Estimated by a model fitted to DFT

W occupying one Sn site in the first coordination shell of the Mo-on-Sn substitution in alpha-SnO (space group P4/nmm) was studied in ML-predicted HSE06 (remark: shallow levels aren't counted), where its +1/0 level relative to the VBM equals 0.49 eV.
Within ML-estimated HSE06, a single Mo atom replacing Al and the O_N substitutional defect on neighbouring sites in wurtzite AlN is found to have a complex binding energy for total charge +2 of -0.55 eV.
An In_Hf substitution next to W at a Zr site in Hf0.5Zr0.5O2 in hafnia's polar orthorhombic form, with Hf and Zr in alternate (001) planes was studied in ML-HSE06, where its charge-conserving binding energy for In_Hf(0) + W_Zr(+2) → In_Hf–W_Zr(+2) equals 0.2 eV.
P on Si's site next to Zn on Si's site in 3C-SiC was studied in ML-estimated HSE06 (remark: shallow levels aren't counted), where its position of the +1/0 level above the VBM equals 0.02 eV.
Within surrogate HSE06, interstitial C next to interstitial O in alpha-CaF2 (remark: shallow levels aren't counted) is found to have a E(+1/0) − E_VBM of 3.65 eV.
Diffusing Mo interstitials carrying total charge +6 in Al2O3 (θ-phase) was studied in surrogate HSE06, where its kinetic barrier to long-range diffusion equals 2.66 eV.
Within surrogate HSE06, the nearest-neighbour configuration of a vacant O site and Nb substituting for Si in α-quartz SiO2 (space group P3221) is found to have a complex binding energy, Nb_Si(0) + v_O(0) → Nb_Si–v_O(0) of 1.08 eV.
Within ML-estimated r2SCAN, the 0 state of vacancy-mediated Fe_Ge (V_Ge partner) in GeO2 (space group P42/mnm) (rutile) is found to have a kinetic barrier to long-range diffusion of 3.16 eV.
Within ML-HSE06, Se on the Si sublattice with an interstitial Fe atom as its nearest neighbour in silicon is found to have a binding energy of the neutral pair of 0.57 eV.
Within ML-HSE06, In on Hf's site next to interstitial N in monoclinic HfO2 is found to have a fixed-charge binding energy (q = -4) of -0.42 eV.
An interstitial Ga atom with substitutional Ti on the Ga site as its nearest neighbour in InGaZnO4 (space group P2/m) (an ordered alloy) was studied in surrogate HSE06, where its binding energy for Ti_Ga(+1) + Ga_i(+1) + 2 e⁻ → Ti_Ga–Ga_i(0) equals -0.13 eV.
Within ML-estimated r2SCAN, the interstitial Sr atom in the +2 charge state in SnO2 (rutile) is found to have an energy barrier for diffusion (excluding formation) of 0.66 eV.
Within estimated HSE06, Al on In's site next to F on P's site in zinc-blende InP (remark: shallow levels aren't counted) is found to have a transition level above valence band (+2/0) of 0.94 eV.
Within surrogate r2SCAN, substitutional N on the As sublattice diffusing with a As vacancy carrying total charge +1 in AlAs (space group F-43m) (zinc-blende) is found to have a migration barrier of 2.63 eV.
Within ML-predicted HSE06, the 1NN complex of the La-on-Ga substitution with Mo substituting for Ga in wurtzite GaN is found to have a Fermi-level-dependent binding energy at the valence band's top of 0.04 eV.
Within ML-HSE06, Na occupying one Si site and a single P atom replacing N on neighbouring sites in beta-Si3N4 (remark: shallow levels aren't counted) is found to have a -2/-3 ionization level above the VBM of 3.62 eV.
Within ML-HSE06, a complex of a single As atom replacing Y and Mo occupying one Y site at nearest-neighbour separation in bixbyite Y2O3 (remark: shallow levels aren't counted) is found to have a transition level above valence band (+4/+3) of 2.08 eV.
Within ML-estimated r2SCAN, W atom at an interstitial site in the +2 charge state in ZnTe (zinc-blende) is found to have a diffusion barrier of 1.08 eV.
Within estimated HSE06, the Y_In-Li_i pair in CuAu-I ordered InGaAs2 (space group P-4m2) (an ordered alloy) is found to have a binding energy (positive if they attract) (between neutral defects) of 0.03 eV.
Within ML-predicted HSE06, substitutional Zr on the W site as a nearest neighbour of Mo on the W sublattice in 2H-WSe2 (space group P63/mmc) is found to have a binding energy evaluated at the valence band's top of -0.05 eV.
Within ML-r2SCAN, La(Zn) diffusing via V(Zn) in charge state -1 in ZnO (space group P63mc) (wurtzite) is found to have an activation energy for migration of 1.6 eV.
Si at a site normally held by Sb and Na at an interstitial site side by side in zinc-blende GaSb was studied in surrogate HSE06, where its binding energy for Si_Sb(-1) + Na_i(+1) → Si_Sb–Na_i(0) equals 0.25 eV.
Within ML-HSE06, C in place of one Ge atom next to Zn in place of one Ge atom in germanium is found to have a binding energy (positive if they attract) (Fermi level at the valence band's top) of 0.4 eV.
Diffusion of interstitial vanadium in zinc-blende ZnS (q = 0) was studied in ML-predicted r²SCAN, where its migration barrier equals 1.04 eV.
A complex of C substituting for O and a K atom at an interstitial site in cubic Sc2O3 (space group Ia-3) was studied in surrogate HSE06, where its reaction energy gain for C_O(-2) + K_i(+1) → C_O–K_i(-1) equals 0.99 eV.
Within ML-HSE06, a W_Zr substitution paired with a H_i interstitial in monoclinic ZrO2 is found to have a binding energy (positive if they attract) (W_Zr(+1) + H_i(-1) → W_Zr–H_i(0)) of 1.1 eV.
A single Zn atom replacing Ga and Ni occupying one Ga site on neighbouring sites in beta-Ga2O3 was studied in surrogate HSE06, where its binding energy with pair and constituents neutral equals 0.65 eV.
Within ML-r2SCAN, the 0 state of Cu in interstitial configuration in HfSiO4 (space group I41/amd) (zircon-type) is found to have a migration enthalpy of 0.14 eV.
Within ML-HSE06, a complex of the Al-on-Zr substitution and a single Ti atom replacing Zr at nearest-neighbour separation in ZrSiO4 (space group I41/amd) (remark: shallow levels aren't counted) is found to have a transition level above valence band (+1/0) of 0.37 eV.
Within surrogate r2SCAN, the F_Co-V_Co pair in CoSi2 (fluorite-type) is found to have an energy barrier for diffusion (excluding formation) of 3.27 eV.
Within estimated HSE06, the +3 state of Fe interstitial in LaAlO3 (space group R-3c) (rhombohedral) is found to have a migration barrier of 1.97 eV.
Within ML-HSE06 hybrid DFT, interstitial vanadium diffusion in ordered Si0.5Ge0.5 (space group F-43m) (ordered zinc-blende, singly positive) is found to have a migration barrier of 1.1 eV.